{"formula": "crystalline WAlN2 on amorphous ZrO2 with 4.5 O/nm² between them", "xc": "ML-DFT-r2SCAN", "remark": "a learned potential made the glass", "rigid work of separation [J m-2]": 5.24}
{"formula": "crystalline HfTl/HfO₂ interface, with 4.5 O/nm² at the interface", "xc": "ML-DFT-r2SCAN", "remark": "a learned potential made the glass", "rigid work of separation [J m-2]": 3.68}
{"formula": "Mg3Tl on amorphous Al2O3", "xc": "ML-DFT-r2SCAN", "remark": "a learned potential made the glass", "rigid work of separation [J m-2]": 1.48}
{"formula": "Ti₃Ir/ZrO₂ interface", "xc": "ML-DFT-r2SCAN", "remark": "a learned potential made the glass", "rigid work of separation [J m-2]": 4.19}
{"formula": "Sr3Ca on amorphous SiO2", "xc": "ML-DFT-r2SCAN", "remark": "a learned potential made the glass", "rigid work of separation [J m-2]": 3.17}
{"formula": "crystalline Ta₃Ir/HfSiO₄ interface", "xc": "ML-DFT-r2SCAN", "remark": "a learned potential made the glass", "rigid work of separation [J m-2]": 2.46}
{"formula": "crystalline Ni₃Ir/ZrO₂ interface, with 4.5 O/nm² at the interface", "xc": "ML-DFT-r2SCAN", "remark": "a learned potential made the glass", "rigid work of separation [J m-2]": 2.17}
{"formula": "Tl₃Ir/HfSiO₄ interface", "xc": "ML-DFT-r2SCAN", "remark": "a learned potential made the glass", "rigid work of separation [J m-2]": 0.29}
{"formula": "MnTi on amorphous HfO2 with 7 O/nm² between them", "xc": "ML-DFT-r2SCAN", "remark": "a learned potential made the glass", "rigid work of separation [J m-2]": 3.68}
{"formula": "Zr3Ti on amorphous HfO2", "xc": "ML-DFT-r2SCAN", "remark": "a learned potential made the glass", "rigid work of separation [J m-2]": 3.86}
{"formula": "Bi3Ta on amorphous ZrO2", "xc": "ML-DFT-r2SCAN", "remark": "a learned potential made the glass", "rigid work of separation [J m-2]": 0.28}
{"formula": "crystalline NbC/Al₂O₃ interface", "xc": "ML-DFT-r2SCAN", "remark": "a learned potential made the glass", "rigid work of separation [J m-2]": 1.24}
{"formula": "crystalline TaZrC₂/ZrO₂ interface", "xc": "ML-DFT-r2SCAN", "remark": "a learned potential made the glass", "rigid work of separation [J m-2]": 2.06}
{"formula": "Ba₃Au/HfO₂ interface, with 2 O/nm² at the interface", "xc": "ML-DFT-r2SCAN", "remark": "a learned potential made the glass", "rigid work of separation [J m-2]": 2.47}
{"formula": "crystalline Ba₃HfN₄/HfSiO₄ interface", "xc": "ML-DFT-r2SCAN", "remark": "a learned potential made the glass", "rigid work of separation [J m-2]": 2.13}
{"formula": "In₃Ca/ZrO₂ interface", "xc": "ML-DFT-r2SCAN", "remark": "a learned potential made the glass", "rigid work of separation [J m-2]": 1.72}
{"formula": "crystalline Re/HfO₂ interface, with 7 O/nm² at the interface", "xc": "ML-DFT-r2SCAN", "remark": "a learned potential made the glass", "rigid work of separation [J m-2]": 1.85}
{"formula": "MgMo/Al₂O₃ interface, with 7 O/nm² at the interface", "xc": "ML-DFT-r2SCAN", "remark": "a learned potential made the glass", "rigid work of separation [J m-2]": 2.52}
{"formula": "crystalline MoHfC2 on amorphous HfSiO4", "xc": "ML-DFT-r2SCAN", "remark": "a learned potential made the glass", "rigid work of separation [J m-2]": 1.26}
{"formula": "MgW/HfO₂ interface, with 7 O/nm² at the interface", "xc": "ML-DFT-r2SCAN", "remark": "a learned potential made the glass", "rigid work of separation [J m-2]": 3.14}
{"formula": "NbSc on amorphous ZrO2", "xc": "ML-DFT-r2SCAN", "remark": "a learned potential made the glass", "rigid work of separation [J m-2]": 4.61}
{"formula": "crystalline Ni₃Ti/HfSiO₄ interface", "xc": "ML-DFT-r2SCAN", "remark": "a learned potential made the glass", "rigid work of separation [J m-2]": 2.29}
{"formula": "Zn₃Cu/HfO₂ interface", "xc": "ML-DFT-r2SCAN", "remark": "a learned potential made the glass", "rigid work of separation [J m-2]": 0.91}
{"formula": "Ni₃Ir/SiO₂ interface", "xc": "ML-DFT-r2SCAN", "remark": "a learned potential made the glass", "rigid work of separation [J m-2]": 0.81}